Surrogate-model predictions

Crystal  System  Method  Remark  Energy of the 0/-2 transition above the valence band top [eV]
monoclinic HfO2  single Be atom replacing Hf adjacent to Si on the Hf sublattice  ML-HSE06  shallow levels aren't counted  1.62